Estimates, from a fitted model

# ML-estimated average volume per atom [Å³]; ML-estimated melting point [K]; ML-estimated polycrystalline shear modulus [GPa]; ML-estimated formation enthalpy per atom [eV/atom]; ML-estimated indentation hardness [GPa]
YbIr2Ge2 (ytterbium iridium germanide) | 17.24 1824 51 -0.74 6.6
Ba3InO4Cl | 20.3 1823 31.3 -2.7 3.49
LiCuFeF6 (lithium copper iron fluoride) (P-31c, trigonal) | 10.96 970 31.6 -2.5 3.24
AgTeBr | 29.3 630 7.7 -0.30 0.69
Sr3SmGaS6 (strontium samarium gallium sulfide) | 24.0 1592 28.8 -2.1 3.42
NdZn3VO7 | 12.96 1481 38.6 -2.4 6.0
CoC19S2I4ClO4 | 20.4 731 7.0 0.03 2.87
TiMn4P4H12O22 | 9.86 875 29.5 -1.9 3.21
KFeCuN2O8 | 13.04 807 19.2 -0.9 2.70
BaYb2ZnO5 | 13.48 2102 60 -3.1 8.1
platinum hydride | 8.83 1032 51 0.09 3.71
Cr0.4Fe3.6N | 10.65 1373 74 -0.09 8.1
Na2BeGeO4 | 11.30 1607 46.8 -2.4 5.5
Fe4ClO6F | 12.55 1314 38.7 -1.6 5.6
TlNdZnO3 (thallium neodymium zinc oxide) | 15.67 1381 39.7 -2.2 4.50
V4FeH4S6 | 12.96 1255 39.9 -0.77 4.11
Ba3LiSm3Si6O20 | 14.26 1849 44.5 -3.4 6.9
Dy2Te2O | 25.1 1823 28.9 -2.4 3.49
HfCrTaTiVC5 | 10.46 2715 187 -0.67 27.7
Pr2CoO4 (praseodymium cobalt oxide) | 13.34 2017 65 -3.0 7.1
La4MnSb2S10 | 23.5 1433 27.0 -1.7 2.46
PH6SeN3 | 11.21 548 8.4 -0.29 1.33
TmRhSi (thulium rhodium silicide) | 17.30 2083 69 -1.1 7.2
CsPSeO6 (Fddd, orthorhombic) | 16.49 894 17.1 -1.8 2.86
SmAu2Cl8 (samarium gold chloride) (Pbca, orthorhombic) | 27.8 533 7.0 -1.1 1.10
RbCu2GeP4 | 20.4 1056 30.9 -0.27 4.93
RbDy(MoO4)2 | 16.32 1401 21.3 -2.5 3.43
Mg0.07Ni1.93GeO4 | 9.96 2011 82 -1.7 10.1
Co2PIO4 | 15.51 1288 26.5 -1.7 4.94
LuCr2Ge2 (lutetium chromium germanide) | 16.81 1647 51 -0.43 4.74
Cu2H2SeO5F2 | 11.21 707 22.0 -1.1 2.97
NdBi3O6 | 16.47 1436 35.0 -1.9 3.78